Neural-network predictions for materials that may not exist

rhombohedral MgCN2 (01-12) on top of tetragonal BaO2 (001)
functional: ML-r2SCAN+rVV10
remark: this method failed a lab check
work of separation (WoS): 0.5 J m⁻²

cubic MgPd (100) on top of cubic TiN (100)
functional: ML-r2SCAN+rVV10
remark: this method failed a lab check
work of separation (WoS): 2.1 J m⁻²

B1 MgO (100) on top of tetragonal Bi2O2Se (112)
functional: ML-r2SCAN+rVV10
remark: this method failed a lab check
work of separation (WoS): 0.6 J m⁻²

Fm-3m LiBr(100) on P63/mmc LiO(0001)
functional: ML-r2SCAN+rVV10
remark: this method failed a lab check
work of separation (WoS): 0.3 J m⁻²

Pnma Cr3C2(001) on Cmcm TiSi2(010)
functional: ML-r2SCAN+rVV10
remark: this method failed a lab check
work of separation (WoS): 4.7 J m⁻²

cubic YPt3 (110) on top of tetragonal Ga2AsP (100) [zincblende (110)]
functional: ML-r2SCAN+rVV10
remark: this method failed a lab check
work of separation (WoS): 3.0 J m⁻²

hexagonal V2AlC (0001) on top of cubic ZnTe (111)A, coincidence cell 3
functional: ML-r2SCAN+rVV10
remark: this method failed a lab check
work of separation (WoS): 2.3 J m⁻²

monoclinic Cu6Sn5 (110) on top of trigonal GaPO4 (0001), coincidence cell 2
functional: ML-r2SCAN+rVV10
remark: this method failed a lab check
work of separation (WoS): 1.6 J m⁻²